ML-r²SCAN+rVV10 gives Pb7SiTe8 (I-4m2, No. 119) a mean lattice thermal conductivity with one isotope of each element at 300 K by the Boltzmann equation in r2SCAN of 0.57 W/(m K). ML-r²SCAN+U gives Al2CrO5 (C2/c) (at 300 K) an isotopically pure lattice thermal conductivity of 14.8 W/(m K). ML-r²SCAN+rVV10 predicts that Rb8LiU4Pb3S16 (Pmn21) has a mean lattice thermal conductivity with one isotope of each element at 300 K by the Boltzmann equation in r2SCAN of 0.77 W/(m K). ML-r2SCAN meta-GGA gives Fr2RhPO4 (P21/m, No. 11) (at a temperature of 300 K) an isotopically pure lattice thermal conductivity of 1.15 W/(m K). ML-r²SCAN+rVV10 predicts that MgCa2N2 (P-3m1, No. 164) (temperature: 300) has a mean lattice thermal conductivity with one isotope of each element at 300 K by the Boltzmann equation in r2SCAN of 6.0 W/(m K). ML-r²SCAN+rVV10 predicts that InAl2S4 (P4/nnc, No. 126) (at a temperature of 300 K) has an isotopically pure lattice thermal conductivity of 3.11 W/(m K). ML-r²SCAN+rVV10 gives Cs8Cd4Sn3PbO16 (C2/c, No. 15) (temperature: 300) a mean lattice thermal conductivity with one isotope of each element at 300 K by the Boltzmann equation in r2SCAN of 0.67 W/(m K). ML-r²SCAN+U gives MgFeTi2S6 (C2/c, No. 15) (at a temperature of 300 K) an isotopically pure lattice thermal conductivity of 2.77 W/(m K).